Machine-learning estimates:

Br3 Cl1 Gd2 H2(01-13) surface (P3m1, no. 156) was studied in an ML model of the study of adsorption in HSE06+D4 (starting from r2SCAN+rVV10's structures), where its E_ads(H) from HSE06+D4 equals 1.05 eV. Hf3 La3 Pt4 Ti2(10-14) surface (R-3m, no. 166) was studied in ML-r²SCAN, where its WF equals 3.19 eV. Within ML-r2SCAN+rVV10, amorphous Zr64Nb36 oxide (remark: a learned potential made the glass) is found to have a gravimetric density of 5.20 g/cm³. Ge1 Mg2 S4 (I-4, no. 82) was studied in ML-r2SCAN, without spin-orbit coupling, averaged at 300 K, over all directions, where its average effective mass of holes equals 1.78 mₑ.